ML-r²SCAN with HSE06 band edges predicts that the 4H-SiC(000-1)–NbB interface (remark: this method failed a lab check) has an electron barrier of 1.56 eV.
ML-DFT (r2SCAN) gives the (102) face of Sc2InGa (space group P4/mmm, #123) a surface energy of 1.11 J/m².
ML-r²SCAN+rVV10 gives amorphous SiAlON (34.1 at.% Si, 5.1 at.% Al, 30.4 at.% O and 30.4 at.% N) (remark: a learned potential made the glass) a density of 2.79 g/cm³.
ML-r²SCAN+rVV10 gives La2CaPd3Sb4 (space group P-4m2) a shear modulus of 25.7 GPa.
ML-hybrid DFT (HSE06) gives the (110) face of CsF (cesium fluoride) (space group Fm-3m, #225) (from the bulk band edges) an ionization energy of 6.70 eV.
an ML model of a dielectric-dependent hybrid + spin-orbit coupling predicts that the PbZr0.25Ti0.75O3–Na0.5Ag0.5TaO3 heterointerface on Sr0.5Ca0.5SnO3(001) (remark: this method failed a lab check) has a hole barrier from the first layer into the second of 0.61 eV.
ML-r²SCAN+rVV10 predicts that Ho(GdO3)3 (space group P21/c) has an electron effective mass of 2.73 electron masses.
ML-DFT (r2SCAN) predicts that the (101) face of Li2CdSnTe4 (space group I-42m, #121) has an ionization energy of 5.43 eV.
ML-r²SCAN+rVV10 gives amorphous S-Se-Ge (34 at.% Se and 11 at.% Ge, balance S) (remark: a learned potential made the glass) a density of 3.01 g/cm³.
ML-DFT (r2SCAN) predicts that amorphous Al53Hf47 oxynitride with 44% N (remark: a learned potential made the glass) has a static dielectric constant of 16.1.
ML-r²SCAN+rVV10 gives SnO2(N2O4) (space group P2_1, #4) a formation energy of -0.65 eV per atom.
ML-r²SCAN+rVV10 with HSE06 band edges gives a Bi_Y center in YBi3S6 (space group P2_1/m, #11) (at the chemical potential limit most favorable to the defect) (remark: further charges may be stable) a formation energy with Fermi level in mid gap of 0.07 eV.
an ML model of a dielectric-dependent hybrid + spin-orbit coupling gives the β-Al0.75In0.5Ga0.75O3–β-(Al0.25Ga0.75)2O3 heterointerface on β-Al1.25In0.5Ga0.25O3(001) (remark: this method failed a lab check) an electron barrier from the first layer into the second of 0.29 eV.
ML-r²SCAN+rVV10 with HSE06 band edges predicts that Rh(111) deposited on Rb2Se(111) (remark: this method failed a lab check) has an electron barrier of 0.58 eV.
ML-r²SCAN+rVV10 predicts that Ca6AsP3 (space group P2_1/m, #11) (300 K) has an isotopically pure lattice thermal conductivity of 1.99 W/(m K).
ML-DFT (r2SCAN) gives Cs2AgPO4 (space group I-42m, #121) a hole mass of 2.47 m_e.
an ML model of a dielectric-dependent hybrid + spin-orbit coupling predicts that the PbTi0.25Ge0.75O3–Ba0.5Pb0.5Hf0.25Ti0.75O3 heterointerface on GdScO3(001) (remark: this method failed a lab check) has a hole barrier from the first layer into the second of 0.22 eV.
ML-DFT (r2SCAN) gives KAgSO4 (space group P6_3, #173) a static dielectric constant of 6.6.
ML-DFT (r2SCAN) predicts that amorphous Al89B8Ca3 oxide (remark: a learned potential made the glass) has a static dielectric constant of 8.2.
ML-DFT (PBEsol) gives CsSr2Au3 (space group Cmcm, #63) a shear modulus of 12.1 GPa.
ML-r²SCAN with HSE06 band edges gives a C_P center in CuGeP14 (space group Pnma, #62) (at the chemical potential limit most favorable to the defect) (remark: further charges may be stable) a formation energy with Fermi level in mid gap of 1.90 eV.
ML-DFT (r2SCAN) gives the (10-10) face of Ti2Ni3Ru (space group P6_3/mmc, #194) a surface energy of 2.35 J/m².
ML-r²SCAN+rVV10 gives amorphous Sb44Se17As39 (remark: a learned potential made the glass) a formation energy of 0.04 eV/atom.
an ML model of a learned potential predicts that amorphous silicon lanthanum magnesium oxide (Si0.56La0.34Mg0.1O1.73) has a density of 3.93 g/cm³.
ML-DFT (r2SCAN) predicts that amorphous Al55La25Si11Ta9 oxide (remark: a learned potential made the glass) has a predicted gap with tail states of 4.22 eV.
ML-HSE06 + spin-orbit coupling predicts that the InAsP (P content 43.75%)–InGaP (In content 50%) heterointerface on InAs0.875P0.125(001) (remark: this method failed a lab check) has an electron barrier from the first layer into the second of 0.32 eV.
ML-r²SCAN+rVV10 predicts that As2O5(110) deposited on Nd2O3(0001), fit 4 (remark: this method failed a lab check) has a work of separation of 1.22 J/m².
ML-r²SCAN+rVV10 gives LuSc3O6 (space group Ia-3, #206) a hole mass of 2.89 m_e.
ML-DFT (r2SCAN) gives the (100) face of Zr2RhPd5 (space group Pbam, #55) a surface energy of 2.07 J/m².
ML-DFT (r2SCAN) predicts that amorphous lead silicon oxide (Pb0.57Si0.43O1.43) (remark: a learned potential made the glass) has a static dielectric constant of 13.8.
ML-hybrid DFT (HSE06) gives amorphous Se-Sb-Si (16 at.% Sb and 14 at.% Si, balance Se) (remark: a learned potential made the glass) a predicted gap without tail states of 2.13 eV.
ML-r²SCAN+rVV10 with HSE06 band edges predicts that Pnma LaLuO3(100) on P63/mmc K3As(0001), fit 2 has a valence offset (film less substrate) of -3.07 eV.